crystal; space group; method; remark; result
amorphous Al43Ta8Te49; -; ML-r²SCAN+rVV10; a learned potential made the glass; volumetric mass density 4.95 g cm⁻³
As38Zn62 glass; -; ML-r²SCAN+rVV10; a learned potential made the glass; volumetric mass density 5.73 g cm⁻³
N2 Ra1 Ti1 (001); P4/nmm, No. 129; ML-DFT (r2SCAN); -; E_vac − E_VBM 1.64 eV
Al2 Cu1 Zr8; Im-3m, No. 229; ML-DFT (r2SCAN); -; ωp 2.96 eV
In1 Mn1 Ru2; Fm-3m, No. 225; ML-DFT (r2SCAN); -; bulk elastic modulus 196 GPa
C2 Se4 Ta3 V1; P3, No. 143; ML-DFT (r2SCAN); -; shear modulus μ 36.0 GPa
Mo1 N6 Zr3; Pnma, No. 62; ML-DFT (r2SCAN); -; high-frequency dielectric constant ε∞ (r2SCAN) 10.3
Pnma barium disilicate (100) deposited on Im-3m tungsten(110), coincidence cell 2; -; ML-r²SCAN+rVV10; this method failed a lab check; ideal work of separation 0.55 J m-2